crystal, symmetry, case, theory, remark, result
KRbSeF6, "P-3m1, #164", -, ML-r2SCAN, without LO-TO splitting, highest Γ-point phonon frequency 528 1/cm
lutetium orthoniobate (LuNbO4), "P2/c, #13", "(010) facet, from the bulk band edges", ML-r2SCAN, -, valence band maximum below the vacuum level 7.92 eV
RbHoS2(0001) covered by Cr(100), -, -, ML-r2SCAN+rVV10, this method failed a lab check, interface separation energy 0.21 J m⁻²
Y2Ge3O3N4, P-421m, (101) surface, ML-r2SCAN, -, valence band maximum below the vacuum level 5.11 eV
"silicon tantalum oxynitride glass (Ta/(Si+Ta) = 0.35, N/(N+O) = 0.36)", -, -, ML-HSE06, a learned potential made the glass, estimated E_g including tail states 3.26 eV
MgGeTeO6, "P312, #149", "paired Mg-on-Te and Te-on-Mg antisites, charge: 0", ML-r2SCAN, -, swap energy ΔE_swap for two nearby atoms 5.35 eV
La7Nb5SiGe2As8, Pnma, (010) surface, ML-r2SCAN+rVV10, -, work function φ 3.77 eV
C10H20O4, P-1, -, ML-HSE06, -, estimated band-gap energy 7.18 eV
ScRu4Ga3, "Im-3m, #229", -, ML-r2SCAN, -, unscreened plasma frequency 5.49 eV
amorphous SiYTiOx (Si:Y:Ti = 90:5:5), -, -, ML-HSE06, a learned potential made the glass, estimated E_g including tail states 5.37 eV
amorphous Zr90Pb7Fe3 oxide, -, -, ML-r2SCAN+rVV10, a learned potential made the glass, tensile modulus 128 GPa
(112)-oriented TiSbP surface, "P4/nmm, #129", -, ML-r2SCAN, -, work function φ 4.58 eV
Sr0.5Pb0.5Sn0.5Ti0.5O3/SrTiO3 heterostructure grown on GdScO3(001), -, -, an ML model of a dielectric-dependent hybrid+SOC, this method failed a lab check, valence band offset ΔE_v (positive if lower in SrTiO3) 0.46 eV
(0001)-oriented RhZnIn surface, "P-62m, #189", -, ML-r2SCAN, -, work function φ 4.28 eV
Ca3Ge2P4, P21/c, Se on P's site, ML-DD-RSH-CAM, further charges may be stable, charge-state transition level (+1/0) referenced to the VBM 1.42 eV
MgTa4, "I4/m, #87", -, ML-r2SCAN, -, shear modulus G 53 GPa
MnFeSc2O6, Ibca, -, ML-HSE06, -, estimated band-gap energy 2.82 eV
Ca6La4Y2O15, C2/m, "(111) surface, from the bulk band edges", ML-r2SCAN, -, valence band maximum below the vacuum level 4.76 eV
silver indium tungsten oxide (AgInW2O8), "C2/c, #15", "oxygen interstitial (O(i)), defect formation energy minimized over growth conditions", ML-r2SCAN with HSE06 band edges, further charges may be stable, defect formation energy E^f for a mid-gap Fermi level 2.73 eV
(110)-oriented Y5Co2 surface, "C2/c, #15", -, ML-r2SCAN, -, work function φ 2.90 eV
MgSi4Ni3O12, R-3, -, ML-HSE06, -, high-frequency relative permittivity 3.22
La0.5Y0.5Al0.5Sc0.5O3/LaxY1−xScO3 (x = 0.5) heterostructure grown on CaTiO3(001), -, -, an ML model of a dielectric-dependent hybrid+SOC, this method failed a lab check, valence band offset ΔE_v (positive if lower in La0.5Y0.5ScO3) -0.23 eV
Hf3CuPt4Sn4, "P-43m, #215", -, ML-r2SCAN, -, shear modulus G 54 GPa
SrY2PtO5, "P4/mbm, #127", -, ML-r2SCAN, -, bulk modulus B 146 GPa